Estimates for ideal, clean interfaces

ML-estimated r²SCAN+rVV10 predicts that Fm-3m NiSi2(111) on Pnma Ni3B(010) has an ideal work of separation of 4.85 J/m2.
ML-estimated r²SCAN+rVV10 predicts that Au(001) on top of Ti-terminated Ti₃SiC₂(0001) (312 MAX type) (remark: this method has passed no lab check, and failed one on pairs that react) has an ideal work of separation of 4.57 J/m2.
ML-estimated r²SCAN+rVV10 predicts that a film of cubic V₃Sn(111) on cubic NiMnSb(111) has an ideal work of separation of 3.89 J/m2.
ML-estimated r²SCAN+rVV10 predicts that Pm-3m CsPbF3(100) on R-3c AlF3(01-12) has an ideal work of separation of 1.35 J/m2.